Approximate values: calculated results with some random noise added.

Q: What is the approximate DFT-HSE06 metastable transition level below conduction band (+6/+5) for C on O's site next to interstitial H in bixbyite In2O3 (Ia-3) (remark: the host may rearrange around C_O–H_i(+5); C_O–H_i(+5) may not be converged)? A: about 2.0 eV.
According to approximate DFT-HSE06, the metastable transition level below conduction band (+1/0) for the Sn_Ga-Hᵢ associate in GaAs equals about 0.99 eV.
The approximate DFT-HSE06 result for the metastable transition level below conduction band (-1/-2) of the Sc_Hf-Y_Hf associate in m-HfO₂ is about 5.3 eV.
Question: For the F_O-Ti_Hf associate in HfSiO₄ (I4₁/amd, no. 141), what is the metastable transition level below conduction band (-2/-3) in approximate DFT-HSE06? Answer: 1.0 eV.
The approximate DFT-HSE06 value of the metastable transition level below conduction band (-2/-3) for B on Si's site next to Ge on Si's site in beta-Si3N4 (P63/m) (remark: some electrons of B_Si–Ge_Si(-3) may be the host's own) is 1.51 eV.
For N on O's site next to a vacancy of Zn in wurtzite ZnO (P63mc) (remark: N_O–v_Zn(+3) can rearrange into a lower defect; N_O–v_Zn can rearrange into a lower defect), the metastable transition level below conduction band (+3/+2) at the approximate DFT-HSE06 level of theory is about 1.3 eV.
Going by approximate DFT-HSE06, the metastable transition level below conduction band (+1/0) for S on O's site next to interstitial K in alpha-quartz SiO2 (P3221) (remark: S_O–K_i(+1) is lower with its parts further apart; the host may rearrange around S_O–K_i(0)) should be 0.9 eV.
Our approximate DFT-HSE06 estimate of the metastable transition level below conduction band (+3/+2) for the C_O-La_Hf associate in ordered Hf₀.₅Zr₀.₅O₂ (Pc, no. 7, ordered arrangement of the alloy atoms) (remark: C_O–La_Hf(+3) may not be converged) is 2.23 eV.
What does approximate DFT-HSE06 give for the metastable transition level below conduction band (+2/+1) of the Sn_Ga-V_O associate in ZnGaInO₄ (P2/m, no. 10, ordered arrangement of the alloy atoms)? about 1.73 eV.
Note that the approximate DFT-HSE06 metastable transition level below conduction band (+1/0) for Al on Ga's site next to interstitial F in wurtzite GaN (P63mc) (remark: Al_Ga–F_i can rearrange into a lower defect) is 2.6 eV.
Question: For the N_O-V_La associate in hexagonal La₂O₃, what is the metastable transition level below conduction band (-1/-2) in approximate DFT-HSE06? Answer: 2.9 eV.
The approximate DFT-HSE06 result for the metastable transition level below conduction band (+1/0) of the V_In-V_O associate in ZnGaInO₄ (P2/m, no. 10, ordered arrangement of the alloy atoms) is 2.41 eV.
The predicted metastable transition level below conduction band (-1/-2) for the Ta_Hf-Y_Hf associate in o-HfO₂ (Pca2₁, no. 29), using approximate DFT-HSE06, is 0.65 eV.
Approximate DFT-HSE06 | the V_O-V_O associate in polar orthorhombic HfO₂ (Pca2₁, no. 29) | metastable transition level below conduction band (+4/+3) | about 2.70 eV
